# Properties predicted by machine learning for real and hypothetical materials (not calculations)

ML-r2SCAN shifted to the HSE06 gap run on monoclinic Rb8V4Se3SO10 [C2/m] finished: long-wavelength refractive-index anisotropy = 0.193